Machine-learning estimates, not calculations

{"compound": "zincblende zinc sulfide", "system": "diffusion of the F_S-V_S complex, 1+ charge state", "method": "ML-r2SCAN meta-GGA", "migration barrier [eV]": 2.49}
{"compound": "rutile SnO2", "space_group": "P42/mnm", "system": "Ge on Sn's site next to Mg on Sn's site", "method": "estimated HSE06 hybrid DFT", "remark": "shallow levels aren't counted", "(2+/1+) double donor level above the valence band [eV]": 0.08}